Properties predicted by machine learning for materials that may not exist (not first-principles results):

[ML-r2SCAN+rVV10 with HSE06 band edges] Sn (100) on ZnF2 (100) (rutile type): Schottky barrier Φn = 0.51 eV
[ML-r2SCAN+rVV10 with HSE06 band edges] TiAl (101) on KBr (001) (rock salt type): Schottky barrier Φn = 1.58 eV
[ML-r2SCAN+rVV10 with HSE06 band edges] Cd (0001) on LaOBr (001) (matlockite type): Schottky barrier Φn = 1.22 eV
[ML-r2SCAN+rVV10 with HSE06 band edges] Sb (0001) on ZnGa2O4 (001) (spinel type): Schottky barrier Φn = 1.25 eV
[ML-r2SCAN+rVV10 with HSE06 band edges] Co(0001) on Sr-ended SrHfO3(010) (orthorhombic perovskite structure): Schottky barrier Φn = 2.30 eV
[ML-r2SCAN+rVV10 with HSE06 band edges] La(111) on Si-ended La2SiO5(010) (X1 oxyorthosilicate structure): Schottky barrier Φn = 1.24 eV
[ML-r2SCAN+rVV10 with HSE06 band edges] Rh (001) on SrF2 (111) (fluorite type): Schottky barrier Φn = 3.85 eV
[ML-r2SCAN+rVV10 with HSE06 band edges] Sc (0001) on MgWO4 (−111) (wolframite type): Schottky barrier Φn = 0.63 eV
[ML-r2SCAN+rVV10 with HSE06 band edges] Ag (001) on BN (0001) (layered boron nitride structure): Schottky barrier Φn = 2.68 eV
[ML-r2SCAN+rVV10 with HSE06 band edges] Sn (100) on B2O3 (01−11) (trigonal boria type): Schottky barrier Φn = 3.02 eV
[ML-r2SCAN+rVV10 with HSE06 band edges] CuAu (101) on LaScO3 (001) (orthorhombic perovskite type): Schottky barrier Φn = 2.85 eV
[ML-r2SCAN+rVV10 with HSE06 band edges] CuZn (110) on GeO2 (110) (rutile structure): Schottky barrier Φn = 0.63 eV
[ML-r2SCAN+rVV10 with HSE06 band edges] Au (111) on CaTiO3 (100) (orthorhombic perovskite type): Schottky barrier Φn = 0.73 eV
[ML-r2SCAN+rVV10 with HSE06 band edges] La (111) on HfGeO4 (112) (scheelite type): Schottky barrier Φn = 1.95 eV
[ML-r2SCAN+rVV10 with HSE06 band edges] Cu3Au (111) on Ta2O5 (110) (B-type pentoxide type): Schottky barrier Φn = 2.00 eV
[ML-r2SCAN+rVV10 with HSE06 band edges] Ag (111) on YPO4 (100) (zircon type): Schottky barrier Φn = 3.57 eV
[ML-r2SCAN+rVV10 with HSE06 band edges] Ga (010) on BaO (001) (rock salt type): Schottky barrier Φn = 1.33 eV
[ML-r2SCAN+rVV10 with HSE06 band edges] K(110) on LiF(110) (rock salt structure): Schottky barrier Φn = 4.01 eV
[ML-r2SCAN+rVV10 with HSE06 band edges] Sb (0001) on La2SiO5 (100) (X1 oxyorthosilicate type): Schottky barrier Φn = 3.65 eV
[ML-r2SCAN+rVV10 with HSE06 band edges] Pb (001) on LaOCl (001) (matlockite type): Schottky barrier Φn = 1.50 eV
[ML-r2SCAN+rVV10 with HSE06 band edges] CoAl (110) on La-terminated La2SiO5 (010) (X1 oxyorthosilicate type): Schottky barrier Φn = 2.35 eV
[ML-r2SCAN+rVV10 with HSE06 band edges] Zn (0001) on C (001) (diamond structure): Schottky barrier Φn = 4.34 eV
[ML-r2SCAN+rVV10 with HSE06 band edges] RuAl (110) on KMgF3 (110) (cubic perovskite type): Schottky barrier Φn = 3.31 eV
[ML-r2SCAN+rVV10 with HSE06 band edges] Na (110) on SnO2-terminated BaSnO3 (001) (cubic perovskite type): Schottky barrier Φn = -0.74 eV